Estimates for ideal, clean interfaces

| Formula | Theory | Remark | Work of separation [J/m^2] |
|---|---|---|---|
| R-3m Ti5Al2C3(0001) on P63/mmc Zr2N2S(0001) | ML-estimated r²SCAN+rVV10 | this method failed a lab check: work of separation | 3.48 |
| P63/mmc Co(10-10) on P4/nmm LaCuOSe(102) | ML-estimated r²SCAN+rVV10 | this method failed a lab check: work of separation | 1.46 |
| Cmcm YGe(010) on P-62m NaO(10-10) | ML-estimated r²SCAN+rVV10 | this method failed a lab check: work of separation | 1.42 |
| Al$_3$Sc(111)/V-terminated V$_3$Si(001) (A15 type) interface | ML-estimated r²SCAN+rVV10 | this method has passed no lab check, and failed one on pairs that react | 3.26 |
| Pna21 BiInO3(100) on P63/mmc MoSe2(0001) | ML-estimated r²SCAN+rVV10 | - | 0.4 |
| Pm-3m CoGa(110) on R-3c Ti2O3(01-12) | ML-estimated r²SCAN+rVV10 | - | 1.69 |
| Fe(110)/Sc$_2$Si$_2$O$_7$(110) (thortveitite type) interface | ML-estimated r²SCAN+rVV10 | this method failed a lab check: a work of adhesion's change between two substrates | 1.22 |
| monoclinic ZrTe$_3$(001)/rhombohedral NaRhO$_2$(10-14) stack | ML-estimated r²SCAN+rVV10 | this method failed a lab check: work of separation | 0.81 |
| hexagonal Co(0001)/monoclinic Cu$_2$SiS$_3$(010) stack | ML-estimated r²SCAN+rVV10 | this method failed a lab check: work of separation | 2.04 |
| Cu(001) on TaB(101) (CrB structure) | ML-estimated r²SCAN+rVV10 | this method has passed no lab check, and failed one on pairs that react | 3.65 |
| Tl(0001) on Pd2Si(10−11) (Fe2P structure) | ML-estimated r²SCAN+rVV10 | this method has passed no lab check, and failed one on pairs that react | 1.59 |
| orthorhombic LaRh(010)/cubic K$_2$SnCl$_6$(110) stack | ML-estimated r²SCAN+rVV10 | this method failed a lab check: work of separation | 1.33 |
| orthorhombic CsPbBr$_3$(010)/tetragonal BaCu$_2$O$_2$(001) stack | ML-estimated r²SCAN+rVV10 | - | 0.9 |
| cubic ZrRu(100)/tetragonal Hf$_2$Si(101) stack | ML-estimated r²SCAN+rVV10 | - | 5.07 |
| orthorhombic PdGe(101)/orthorhombic Y$_4$C$_5$(110) stack | ML-estimated r²SCAN+rVV10 | - | 1.96 |
| Fd-3m Ti2C(110) on Fm-3m MgO(100) | ML-estimated r²SCAN+rVV10 | this method failed a lab check: work of separation | 1.46 |
| cubic GaP(100)/cubic BaTe(100) stack | ML-estimated r²SCAN+rVV10 | - | 0.57 |
| P6/mmm NbAu2(10-10) on Fm-3m ThGe(100) | ML-estimated r²SCAN+rVV10 | - | 3.07 |
| orthorhombic CuTe(001)/cubic YNiBi(100) stack | ML-estimated r²SCAN+rVV10 | this method failed a lab check: work of separation | 0.94 |
| Sr(111) on TaN-ended Ta2N(11−21) (ε-Fe2N structure) | ML-estimated r²SCAN+rVV10 | this method has passed no lab check, and failed one on pairs that react | 1.75 |
| tetragonal TiSb$_2$(101)/tetragonal ZrAl$_3$(101) stack | ML-estimated r²SCAN+rVV10 | - | 1.97 |
| CuAu(101)/ZrO$_2$(110) (polar orthorhombic hafnia structure) interface | ML-estimated r²SCAN+rVV10 | this method failed a lab check: a work of adhesion's change between two substrates | 1.21 |
| hexagonal NiSb(10-11)/cubic Pd(110) stack | ML-estimated r²SCAN+rVV10 | - | 3.29 |
| I4/mcm Pt3Ge(101) on C2/c Nb2O5(100) | ML-estimated r²SCAN+rVV10 | this method failed a lab check: work of separation | 1.03 |
| cubic Cr$_3$Si(110)/tetragonal HfO$_2$(100) stack | ML-estimated r²SCAN+rVV10 | this method failed a lab check: work of separation | 3.01 |
| I4/mmm Mn2Au(001) on Pm-3m HfRu(111) | ML-estimated r²SCAN+rVV10 | - | 4.03 |
| cubic CuAu$_3$(110)/cubic CdTe(110) stack | ML-estimated r²SCAN+rVV10 | this method failed a lab check: work of separation | 1.06 |
| cubic Ag(111)/cubic Sr$_3$BiN(100) stack | ML-estimated r²SCAN+rVV10 | this method failed a lab check: work of separation | 0.96 |
| trigonal Sc$_2$C(0001)/cubic ZnAl$_2$O$_4$(111) stack | ML-estimated r²SCAN+rVV10 | this method failed a lab check: work of separation | 2.92 |
| In(101)/TaB(111) (CrB type) interface | ML-estimated r²SCAN+rVV10 | this method has passed no lab check, and failed one on pairs that react | 2.37 |
| cubic YPtSb(110)/tetragonal CuInS$_2$(110) stack | ML-estimated r²SCAN+rVV10 | - | 1.28 |
| rhombohedral GaGeTe(0001)/cubic Ge(110) stack | ML-estimated r²SCAN+rVV10 | - | 0.28 |